Within ML-r2SCAN+rVV10 with HSE06 band edges, NaTmS₂(0001) [R3̄m] covered by ZrTe₃(001) [P2₁/m] (remark: this method failed a lab check; 4f levels left out) is found to have an electron barrier of 3.00 eV. La₈MgIn₁₀Ni₂As₃Pd₄ in P31m was studied in ML-r2SCAN, where its formation energy equals -0.87 eV/atom. c-BN(001) with a FePt overlayer was studied in ML-r2SCAN with HSE06 band edges (remark: this method failed a lab check), where its electron barrier equals 3.40 eV. Within ML-r2SCAN, crystalline HfWC₂ deposited on a-SiO₂ (remark: a learned potential made the glass) is found to have a unrelaxed work of separation of 1.08 J/m². Within ML-r2SCAN+U and HSE06, Cd₂ScMoO₆ in P2₁/c is found to have a static dielectric constant of 48.2. Within an ML model of a dielectric-dependent hybrid + SOC, the Sr₀.₅Ca₀.₅Hf₀.₅Sn₀.₅O₃/K₀.₅Na₀.₅Ta₀.₇₅Nb₀.₂₅O₃ heterojunction, coherently strained to (001)-oriented KNbO₃ (remark: this method failed a lab check) is found to have a hole barrier from the first layer into the second of -0.55 eV. Li₂₁CaTiBi₃O₂₁ in Pm3̄m was studied in ML-r2SCAN, where its hole mass equals 2.41 m_e. VSi3 on amorphous ZrO2 was studied in ML-r2SCAN (remark: a learned potential made the glass; this method failed a lab check), where its effective work function equals 3.96 eV. Within ML-r2SCAN+D3, melt-quenched amorphous Se-Ge-Si (27 at.% Ge and 11 at.% Si, balance Se) (remark: a learned potential made the glass) is found to have a predicted gap without tail states of 1.79 eV. LiIn₃AlP₃TeS in Imm2 was studied in ML-r2SCAN, where its electronic permittivity by r2SCAN equals 7.59. Within ML-HSE06, Pm(Ge) in SnGe₂Se₃S₃ in P1 (remark: further charges may be stable; 4f levels left out) is found to have a transition level above valence band (+1/0) of 0.74 eV. The (100) surface plane of Nd₃Mn₄V₂ in Pnma was studied in ML-r2SCAN, where its work function equals 2.86 eV. Ba₆Er₃Al₃VSb₃O₂₅ in P1̄ was studied in ML-r2SCAN, where its static dielectric constant equals 18.1. Within ML-r2SCAN+rVV10, TiAlN₂(001) [P4/mmm] [rock salt (100)] grown on Si(111) [Fd3̄m], lattice match 2 (remark: this method failed a lab check) is found to have a work of separation of 2.26 J/m². Within ML-HSE06, Sr₅HfO₉ in P6₃/mmc is found to have a predicted band gap of 4.26 eV. Within ML-r2SCAN on a learned potential's paths, Sn interstitial migration in Hf₃Sn in Cmcm (path: the easiest) is found to have a migration barrier of 0.86 eV. Within ML-r2SCAN with HSE06 band edges, Br(O) in Mg₄Mn₅Rh₁₅O₃₂ in R3m (remark: further charges may be stable) is found to have a transition level above valence band (+1/0) of 1.79 eV. Within ML-r2SCAN+rVV10, single-layer PdSe₂/Pt(100) is found to have a unrelaxed work of separation of 2.27 J/m². The (111) surface plane of ScNiAl₅ in P4/mmm was studied in ML-r2SCAN, where its surface energy equals 1.48 J/m2. the a-Nb₀.₇Y₀.₃O₂.₂–single-layer MoS₂ interface was studied in ML-r2SCAN with hybrid band edges (remark: a learned potential made the glass; this method failed a lab check), where its electron barrier equals 1.02 eV. Rb₅SiO₄(OH) in C2/m was studied in ML-HSE06, where its predicted band gap equals 4.27 eV. AlF₃(0001) [R3̄c] covered by LuRh₂(111) [Fd3̄m] was studied in ML-r2SCAN+rVV10 with HSE06 band edges (remark: this method failed a lab check), where its electron barrier equals 2.84 eV. Within ML-r2SCAN+rVV10, Sr₈AgP₅ in P2₁/m is found to have a mean lattice thermal conductivity with one isotope of each element at 300 K by the Boltzmann equation in r2SCAN of 1.28 W/(m K). Within ML-r2SCAN+U, LiMoP₂O₇ in P2₁ is found to have a hole mass of 13.1 m_e. melt-quenched amorphous Ga-Te-Se (35 at.% Te and 28 at.% Se, balance Ga) was studied in ML-r2SCAN+rVV10 (remark: a learned potential made the glass), where its Young's modulus equals 30.2 GPa. Within ML-r2SCAN+D3, melt-quenched amorphous Se-Ge-S (25 at.% Ge and 6 at.% S, balance Se) (remark: a learned potential made the glass) is found to have a predicted gap without tail states of 1.82 eV. N(S) in ScInS₃ in Cmc2₁ was studied in ML-r2SCAN+rVV10 with HSE06 band edges (remark: further charges may be stable), where its transition level above valence band (0/-1) equals 0.31 eV. Within ML-HSE06 + SOC, the In₀.₁₈₇₅Al₀.₁₂₅Ga₀.₆₈₇₅As₀.₅P₀.₅/AlGaAs (Al content 62.5%) heterojunction, coherently strained to (001)-oriented Al₀.₃₇₅Ga₀.₆₂₅As (remark: this method failed a lab check) is found to have an electron barrier from the first layer into the second of 0.10 eV. The (0001) surface plane of Fr₂KSb in P6₃/mmc (from the bulk band edges) was studied in ML-HSE06, where its ionization energy equals 1.97 eV. Within ML-r2SCAN+D3, melt-quenched amorphous Te-As-Se (15 at.% As and 10 at.% Se, balance Te) (remark: a learned potential made the glass) is found to have a formation energy of 0.11 eV/atom. Within ML-r2SCAN, AlN(0001) with a Pt₃Ga overlayer is found to have an interface energy of 1.54 J/m². Within ML-r2SCAN+rVV10 with HSE06 band edges, P41212 SiO2(100) on R-3m NaYS2(0001) is found to have a valence offset (film less substrate) of -2.48 eV.